Estimates, from a fitted model

Columns: ML-estimated band gap energy [eV]; ML-estimated characteristic Debye temperature [K]; ML-estimated thermal conductivity [W/(cm K)]; ML-estimated formation enthalpy [eV atom⁻¹]; ML-estimated compression modulus [GPa]
Mg6Bi4Pt3O18 | 2.10 372 0.0275 -1.79 131
AlAs0.3P0.7 | 2.23 474 0.274 -0.76 85
Bi5IO10 (P21/c) | 2.77 207 0.0091 -1.05 62
Ge0.03Pb0.97Se0.94S0.06 | 0.26 168 0.0126 -0.48 51
La2CsRb3Te5 | 2.29 136 0.0063 -1.50 17.3
CeGaS3 | 1.98 287 0.0127 -1.71 64
Tl2GeTe2.3S0.7 | 0.72 118 0.00323 -0.29 20.6
Gd0.6O8Se2VY0.4 | 2.68 351 0.0170 -2.02 60
Nd3CuSnSe7 | 1.67 223 0.0076 -1.52 56
Sn0.33Ca0.67Se | 1.82 257 0.0116 -1.59 47.6
SnC4O7 | 3.97 227 0.0302 -1.20 14.5
Cl1.92Br0.08Fe2O4Sr3 | 2.34 337 0.0299 -2.53 76
YbB(SbO4)2 | 3.60 437 0.053 -2.36 132
Ca2In0.08B7.92O15 | 8.58 891 0.077 -2.89 157
K3TeAsO6 | 4.10 273 0.0102 -1.77 32.8
Nb2FeNO5 | 1.35 458 0.0253 -2.25 159
Li0.61Ag0.39GaSe2 | 2.41 233 0.0110 -0.82 46.4
Sc1.176Al1.02In0.784Ga1.02P4 | 1.48 388 0.0361 -0.77 73
Mg2In2Se3.55S1.45 | 2.36 222 0.0215 -1.06 40.7
AgIn5W3O17 | 3.52 376 0.0293 -1.95 156
Sr2Fe2Ge4S13 | 1.87 265 0.0116 -0.93 39.8
K2Na7InAs4 | 1.02 247 0.0113 -0.55 25.6
cubic Ga0.8Mn0.2N (F-43m) | 2.36 530 0.235 -0.61 182
BaLa0.1Nd1.9O4 | 4.66 344 0.0145 -3.49 104
BN0.9O0.1 | 5.38 1034 0.58 -1.43 132
PbS0.8Se0.2 | 0.36 181 0.0141 -0.50 53
Zn0.96Cd0.04O | 3.09 415 0.187 -1.78 138
Rb6Ag4Pd9S14 | 1.42 177 0.0085 -0.66 31.1
Hg0.05Cd0.95Se | 1.51 180 0.0332 -0.70 52
AgAsS3 | 2.04 183 0.0075 -0.13 21.1
CuIn0.81Al0.19Se2 | 1.21 228 0.0272 -0.57 58
BaGeWO6 | 3.80 344 0.0314 -2.47 86